Rough figures, taken from calculations and perturbed at random.

With the approximate HSE06 with spin–orbit coupling functional, the hole barrier from the first layer into the second for In0.1875Al0.8125As0.3125Sb0.6875/In0.5Ga0.5As on In0.75Ga0.25As(001) works out to 0.17 eV.
For reference, the approximate r2SCAN lowest energy found relative to the nearest pair (charge +1, 5.67 Å apart) for N on As's site next to S on As's site in zinc-blende GaAs (F-43m) is about -0.07 eV.
The table lists the approximate HSE06 with spin–orbit coupling hole barrier from the first layer into the second for the Hg0.6875Cd0.3125S0.6875Se0.3125–Mg0.3125Hg0.6875Se heterointerface on a (001) GaSb substrate as about 0.14 eV.
In the approximate HSE06 description of V_Al-mediated B_Al diffusion in wurtzite AlN (P6_3mc, hexagonal, -3 charge state), the migration barrier (within the (0 0 1) plane) is 2.2 eV.
Turning to interfacial As-site O in the Al0.25Ga0.75As/GaAs(001) heterostructure (1.56·10¹⁴ at./cm²), the approximate HSE06 segregation energy (from the interior of GaAs) amounts to about -0.53 eV.
Property: unrelaxed work of separation; system: single-layer SnSe2 on a TaSe2 electrode; approximate r²SCAN+rVV10 value: 0.7 J/m².
In the case of W migration by the interstitial mechanism in GaP (F-43m, zinc-blende, charge 0) (remark: If the spin changes on the way, to 2 unpaired electrons, the barrier in r2SCAN in the smaller cell could be as low as 2.00 eV; If the spin changes on the way, to 4 unpaired electrons, the barrier in r2SCAN could be as low as 1.76 eV; If the spin changes on the way, to 4 unpaired electrons, the barrier in HSE06 could be as low as 1.84 eV), the migration barrier (in all three dimensions) from approximate HSE06 is about 2.4 eV.
If you need the metastable transition level below conduction band (+1/0) for a C-for-N substitution neighboring a Fe-for-Ga substitution in wurtzite GaN, approximate HSE06 gives about 2.62 eV.
The approximate HSE06 result for the transition level above valence band (+1/0) of a Be-for-Ga substitution neighboring a Cl-for-O substitution in beta-Ga2O3 is about 1.16 eV.
Approximate r2SCAN puts the migration barrier (in all three dimensions) for interstitial La (La_i) diffusion in cuprite Cu2O (Pn-3m, cubic, +3 charge state) (remark: The lowest form's or the saddle's largest moves, in the smaller cell and then in HSE06, add up to over 0.8 Å, so HSE06's value is less sure) at about 0.1 eV.
Method: approximate r2SCAN; property: vacancy formation energy; structure: V_Au-mediated Mn_Au diffusion in fcc Au (Fm-3m, cubic); value: 0.99 eV.
Using approximate PBE0, we find that the transition level above valence band (-4/-5) for an Al-for-Hf substitution neighboring a Ta-for-Hf substitution in HfZrO4 (Pc, monoclinic, chemically ordered alloy) (remark: some electrons of Al_Hf–Ta_Hf(-4) may be the host's own; Al_Hf–Ta_Hf(-4) may not be converged; some electrons of Al_Hf–Ta_Hf(-5) may be the host's own; Al_Hf–Ta_Hf(-5) may not be converged) is 5.56 eV.
Result for the Al0.25In0.75P–Ga0.625Al0.375As heterointerface on a (001) GaAs substrate, approximate HSE06 with spin–orbit coupling level, electron barrier from the first layer into the second: about 0.08 eV.
If approximate HSE06 is used for an Al-for-Ti substitution neighboring a Mg-for-Ti substitution in rutile (TiO2) (remark: sensitive to the host's soft mode), the resulting metastable transition level below conduction band (-1/-2) is 2.84 eV.
Estimated migration barrier (in all three dimensions) for V_Ni-mediated Mg_Ni diffusion in fluorite-type NiSi2 (Fm-3m, cubic) (remark: In r2SCAN the search met a form with two or more host atoms on other elements' sites, 2.6 eV under the path's top; The r2SCAN search in 96 sites also met a path whose top is at only about 3.5 eV) (approximate r2SCAN): about 3.87 eV.
